Learned estimates of DFT results (not first-principles results):

Crystal	Symmetry	System	Method	Remark	Ionization potential [eV]
ScGa3O6	P2_1/m, No. 11	(100) slab	ML-DFT-r2SCAN	-	6.90
Ga2Co2Se3O3	P21/m	(001) surface	ML-r2SCAN+rVV10	-	5.85
BAsO4	I-4, No. 82	(132) slab	ML-r2SCAN+rVV10	-	9.05
Li2CeCl6	P-31m, No. 162	(2-1-11) slab	ML-r2SCAN+rVV10	-	8.13
LiBa2GaTe4	C2/m, No. 12	(001) slab	ML-r2SCAN+rVV10	-	4.51
K2Ag3S2I	R-3m	(01-15) surface	ML-r2SCAN+D4	-	4.58
Cs2Li3AlO4	Ibam, No. 72	(001) slab	ML-DFT-r2SCAN	-	2.10
LuO(OH)	Pnma, No. 62	(100) slab	ML-DFT-r2SCAN	-	5.75
Ga2Te2S	Imm2, No. 44	(130) slab	ML-r2SCAN+rVV10	-	5.95
RhSiSe3	R-3	(0001) surface	ML-r2SCAN+rVV10	-	5.67
monoclinic Tm2O3	-	(100) slab	ML-r2SCAN+U+rVV10	4f levels left out	6.17
Ga2GeSe5	C2221	(100) surface	ML-r2SCAN+rVV10	-	5.90
Sr9Be3Bi3N5	Cmce, No. 64	(100) slab	ML-DFT-r2SCAN	-	2.51
ZnGeF6	P-31c, No. 163	(11-22) slab	ML-DFT-r2SCAN	-	9.94
Hf(P2S6)2	I4_1/a, No. 88	(001) slab	ML-DFT-r2SCAN	-	6.52
ordered Ba0.75Sr0.1875Ca0.0625TiO3	I4mm, No. 107	(001) slab	ML-DFT-r2SCAN	-	4.53
C9H11Br2NO2	P-1, No. 2	(01-2) slab	ML-r2SCAN+rVV10	-	5.74
ordered InTe0.5S0.5	Pnnm, No. 58	(010) slab	ML-r2SCAN+rVV10	-	5.60
Ti9W2O24	C2, No. 5	(100) slab	ML-DFT-r2SCAN	-	7.53
Ba3PbO5	I4/mcm, No. 140	(101) slab	ML-DFT-r2SCAN	-	4.31
CsBe2Al7V2O18	R-3m, No. 166	(01-12) slab	ML-DFT-r2SCAN	-	6.31
ScZn3P3	P6_3mc, No. 186	(0001) slab	ML-DFT-r2SCAN	-	4.69
LiVOsGe	R3m	(0001) surface	ML-DFT-r2SCAN	-	2.70
Sb2SiS6	Fdd2	(113) surface	ML-r2SCAN+rVV10	-	5.90